crystal; space group; functional; result
ordered Al0.25Ga0.75AgO2; #157; ML-r2SCAN; mean linear thermal expansion at 300 K 7.2 ppm/K
Hf6In3W6N13; #189; ML-r2SCAN, quasi-harmonic to first order; mean linear thermal expansion at 300 K by r2SCAN 6.0 10⁻⁶/K
LiBe12AlHg3Te17; #2; ML-r2SCAN, quasi-harmonic to first order; mean linear thermal expansion at 300 K by r2SCAN 8.8 10⁻⁶/K
Mo4C; P-3m1; ML-r2SCAN, quasi-harmonic to first order; mean linear thermal expansion at 300 K by r2SCAN 5.8 10⁻⁶/K